Estimated by a model fitted to DFT

With ML-HSE06, we obtain for interstitial F next to interstitial N in 4H-SiC a pair binding energy at total charge +1 of 1.81 eV. Calculations on the P_Hf-F_i pair in monoclinic HfO2 with surrogate HSE06 (remark: shallow levels aren't counted) yield a transition level above valence band (+1/0) of 0.94 eV.